Learned estimates of DFT results for possibly hypothetical materials (not calculations)

- In2Al2S3N2 [C2/m, No. 12]: ML-r2SCAN effective mass of electrons 0.34 m_0
- Se0.47Si0.38As0.15 glass: ML-HSE06 (remark: a learned potential made the glass) estimated gap without tail states 2.47 eV
- a-Al2O3 with a largely disordered LuV overlayer: ML-r2SCAN (remark: a learned potential made the glass) work of adhesion Wad for rigid separation 4.32 J/m²
- ordered Sr0.5Ca0.5SnAuF7 [P-1, No. 2], temp. 300 K: ML-r2SCAN lattice thermal conductivity κl in the absence of isotopic disorder 0.89 W/m-K
- (031)-oriented GaZnRuNi surface [Pmmm, No. 47]: ML-r2SCAN work function Φ 4.71 eV
- Sr4As2O(001) on top of ScAlN2(110) [wurtzite (10-10)], coincidence cell 2: ML-r2SCAN+rVV10 (remark: this method failed a lab check) separation work 1.19 J/m²
- ordered K2.5Na1.5Se3O11 [P-1, No. 2]: ML-r2SCAN clamped-ion dielectric permittivity ε(∞) 2.43
- a-Al0.6Zr0.4O1.03N0.44/GaN: ML-r2SCAN with hybrid band edges (remark: a learned potential made the glass; this method failed a lab check) conduction band offset (Al0.6Zr0.4O1.03N0.44 relative to GaN) 1.33 eV
- Te0.82Y0.18 glass: ML-r2SCAN with HSE06's shift (remark: a learned potential made the glass; this method failed a lab check) estimated Tauc gap 0.84 eV
- InZnLiS3 [R3m, No. 160]: ML-r2SCANh formation energy per atom -1.08 eV atom⁻¹
- a-HfSiO4 with a largely disordered Al3Lu overlayer, with 4.5 O/nm² at the interface: ML-r2SCAN (remark: a learned potential made the glass) work of adhesion Wad for rigid separation 2.30 J/m²
- B2H7N2 [Amm2]: ML-r2SCAN effective mass of electrons 1.24 m_0
- CdY5Te4 [I4/m, No. 87]: ML-r2SCAN electron-phonon resistivity at 300 K 53 μΩ cm
- La2Y2Ga3Ag2Ru [P4/mmm]: ML-r2SCAN estimated energy gap 0.00 eV
- Ga0.5In0.39Si0.11O1.55 glass: ML-r2SCAN+rVV10 (remark: a learned potential made the glass) energy of formation ΔEf -2.04 eV atom⁻¹
- Co(10-10) contact to 1L-SnSe2: ML-r2SCAN+rVV10 work of adhesion W_adh for rigid separation 4.91 J/m²
- ordered MgSe0.2S0.8 [I4/mmm, No. 139], substitutional P on the S site, under the most favorable growth conditions for the defect: ML-r2SCAN with HSE06 band edges (remark: further charges may be stable) formation energy with the Fermi level at midgap 0.67 eV
- Cu4PtZr [P4/mmm, No. 123]: ML-r2SCAN+rVV10 B0 174 GPa
- VCd2N3 [Cmc21, No. 36], N self-interstitial: ML-HSE06 (remark: further charges may be stable) (+/0) CTL above the VBM 1.29 eV
- (10-1)-oriented Cu2O surface [P21/m, No. 11]: ML-r2SCAN work function Φ 5.03 eV
- Au13Ag3 [Amm2, No. 38]: ML-r2SCAN estimated energy gap 0.00 eV
- AgNa3O2 [Ibam, No. 72], substitutional Sr on the Na site: ML-HSE06 (remark: further charges may be stable) (+/0) CTL above the VBM 2.08 eV
- Mo2InCuO8 [C2/c, No. 15], substitutional F on the O site: ML-HSE06 (remark: further charges may be stable) (+/0) CTL above the VBM 0.82 eV
- (100)-oriented BiSbO4 surface [C2/c, No. 15]: ML-r2SCAN+rVV10 VBM depth below vacuum 5.65 eV